Estimates, from a fitted model

For each compound: ML-estimated maximum zone-centre phonon frequency [cm⁻¹]; ML-estimated elastic modulus E [GPa]
KCa<sub>0.92</sub>Sr<sub>0.08</sub>Sb = 210 35.6
C0.95Si0.05IN = 2300 14.1
Pb<sub>0.4</sub>Sn<sub>0.4</sub>In<sub>0.19</sub>Sb<sub>0.01</sub>S = 260 52
Ag2 Cd1 Ge1 Te4 = 220 39.1
Cd1 Se6 V2 = 310 43.9
Ca2 Eu1 O6 W1 = 790 155
H2 O4 P2 = 2400 22.6
Cr1 P2 Rb1 Se7 = 500 24.3
PrNbO4 = 810 131
Cu1 O3 Pr1 = 590 186
Hf<sub>0.2</sub>Zr<sub>0.8</sub>SiO<sub>4</sub> = 1000 272
Cl1 H4 I4 O6 V1 = 2500 22.8
NbOF2 = 770 107
Cr1 Mn1 O6 Ti2 = 710 209
O4 Pt1 S1 = 1100 38.5
Gd2 Se7 Sn2 = 230 60
As1 In4 Na3 Se9 = 270 29.0
Ta2Br3O2 (C2/c) = 700 70
Cs2 F6 Mo1 = 600 26.5
NiSb2S2 = 350 75
Au1 Cs1 Ga2 = 210 35.7
ordered K<sub>0.5</sub>Na<sub>0.5</sub>HO = 2900 38.8
Ba<sub>0.01</sub>Sr<sub>0.99</sub>PtO<sub>3</sub> = 640 158
Cr1 S3 Si1 = 640 61